Crystal & Theory & Remark & Estimated E$_{g}$ (Tauc) [eV] \\
\hline
a-Ti$_{0.74}$Y$_{0.21}$Mg$_{0.05}$O$_{1.845}$ & ML-r2SCAN with HSE06's shift & a learned potential made the glass; this method failed a lab check & 4.2 \\
a-Ga$_{19}$S$_{6}$Sb$_{31}$Se$_{44}$ & ML-r2SCAN with HSE06's shift & a learned potential made the glass; this method failed a lab check & 1.0 \\
amorphous Nb52Ti26In22 oxide & ML-r2SCAN with HSE06's shift & a learned potential made the glass; this method failed a lab check & 4.1 \\
amorphous Ge32In6Se40Te22 & ML-r2SCAN with HSE06's shift & a learned potential made the glass; this method failed a lab check & 0.9 \\
a-S$_{5}$Se$_{70}$Si$_{19}$Te$_{6}$ & ML-r2SCAN with HSE06's shift & a learned potential made the glass; this method failed a lab check & 1.6 \\
a-Ge$_{17}$La$_{50}$Se$_{33}$ & ML-r2SCAN with HSE06's shift & a learned potential made the glass; this method failed a lab check & 2.1 \\
a-Sb$_{12}$Si$_{13}$Te$_{75}$ & ML-r2SCAN with HSE06's shift & a learned potential made the glass; this method failed a lab check & 0.8 \\
a-Ti$_{0.68}$Nb$_{0.17}$Te$_{0.15}$O$_{2.085}$ & ML-r2SCAN with HSE06's shift & a learned potential made the glass; this method failed a lab check & 3.8 \\